Co (Im-3m), dilute Zr solute by ML-r²SCAN → E_sol relative to the pure solute element 0.23 eV
La0.5Bi0.5Sc0.5Y0.5O3/Ca0.5Sr0.5HfO3 heterojunction on a (001) PrScO3 substrate by an ML model of a dielectric-dependent hybrid + SOC (remark: this method failed a lab check) → CBM of the second layer relative to the first layer 1.28 eV
Fm-3m BaF2(111) on F-43m AlAs(110), fit 2 by ML-r2SCAN+rVV10 with HSE06 band edges → VBM of the film relative to the substrate -5.48 eV
cobalt monoantimonide (CoSb) (P63/mmc), (0001)-oriented surface by ML-GGA-PBEsol → surface energy per unit area 1.61 J/m²
Re impurity in Al at T = 450 K by ML-r²SCAN → Gibbs free energy of grain boundary segregation -0.30 eV
Pm-3m MgAu(100) deposited on P-4m2 Si3Ge(110) [diamond structure (100)] by ML-r2SCAN+rVV10 with HSE06 band edges (remark: this method failed a lab check) → n-type barrier height 0.44 eV
NbN(100) contact to ML MoSSe (Se side down) by ML-r2SCAN+rVV10 → ideal work of separation (unrelaxed) 0.95 J/m²
Ti27.6Al7.4Sr6.2O31.1N27.6 glass by ML-r²SCAN (remark: a learned potential made the glass) → dielectric constant κ (static) 24.0
Pm-3m FeRh(110) on Pm-3m RbAu(110) by ML-r2SCAN+rVV10 (remark: this method failed a lab check) → work of separation per unit area 1.50 J/m²
SiRu7O16 (I41/a), O vacancy diffusion, path: the easiest by ML-r2SCAN on a learned potential's paths → activation energy for migration 1.39 eV
Si16.6Al11.7La9.4O57.3N5 glass by ML-HSE (remark: a learned potential made the glass) → predicted band gap including tail states 4.89 eV
BaMg2I6 (P-31m) by ML-r²SCAN → static k value 8.1
NaYSiS4 (I-4) by ML-r²SCAN → modulus of elasticity in shear 15.5 GPa
CoGeF6 (Fm-3m), (110)-oriented surface, from the bulk band edges by ML-HSE → E_vac − E_VBM 9.66 eV
P42/nmc ZrO2(001)/F-43m CdS(110) heterointerface by ML-r2SCAN+rVV10 with HSE06 band edges → VBM of the film relative to the substrate -2.00 eV
Ga0.8125Al0.1875P/Al0.4375Ga0.5625As0.5P0.5 heterojunction on a (001) Ge substrate by ML-HSE06 + SOC (remark: this method failed a lab check) → VBM of the first layer relative to the second layer 0.01 eV
monolayer WSi2N4 on Rh(111) by ML-r2SCAN+rVV10 with HSE06 band edges (remark: this method failed a lab check) → n-type barrier height 1.37 eV
AlHf6N4 (R-3m), (0001)-oriented surface by an ML model of the study of adsorption in HSE06+D4 (starting from r2SCAN's structures) → energy of adsorption of CO from the D4-corrected HSE06 hybrid functional -3.50 eV
Sc3Te4 (I-43m) by ML-r2SCAN+rVV10 → compression modulus 50.0 GPa
Co2MoC4O10 (C2/c), neutral Mo vacancy (V_Mo), Mo-rich regime by ML-r2SCAN+U → defect formation energy 3.91 eV
P42/nmc ZrO2(001)/C2/m N2AsSe2(20-1) heterointerface by ML-r2SCAN+rVV10 with HSE06 band edges → VBM of the film relative to the substrate -3.32 eV
Ge0.4Ti0.6O2 deposited on Ge by ML-r2SCAN with hybrid band edges (remark: a learned potential made the glass; this method failed a lab check) → conduction band discontinuity (insulator relative to the semiconductor) 1.55 eV
Sr2AuSb (Fm-3m) by ML-r2SCAN+rVV10 → electron effective mass 0.172 m₀
Ca3CdSe4 (I4/mmm) by ML-r²SCAN → r2SCAN electronic dielectric constant 6.12